ML estimates for known or invented materials (not calculations).

Calculations on the Pd(111)/B-type pentoxide-structured Ta2O5(110) interface with ML-r2SCAN+rVV10 with HSE06 band edges yield a φBn of 2.5 eV.